Machine-learning estimates, not calculations

We ran ML-predicted HSE06 on substitutional Y on the Si site as a nearest neighbour of one I atom in place of a host O atom in α-quartz SiO2 in P3221 and found that its defect-pair binding energy for I_O(0) + Y_Si(-1) → I_O–Y_Si(-1) is 1.12 eV. When molybdenum on the hafnium site paired with niobium on the hafnium site in m-HfO2 is calculated with ML-HSE06, the association energy for Mo_Hf(+2) + Nb_Hf(+1) → Mo_Hf–Nb_Hf(+3) is -0.29 eV. When interstitial Li next to interstitial N in 4H-SiC is calculated with ML-predicted HSE06, the binding energy associated with Li_i(+1) + N_i(-1) → Li_i–N_i(0) is 1.93 eV. We ran ML-HSE06 on Al substituting for Ge immediately neighbouring the Ge_i defect in germanium and found that its fixed-charge binding energy for Al_Ge(-1) + Ge_i(+2) → Al_Ge–Ge_i(+1) is 1.28 eV.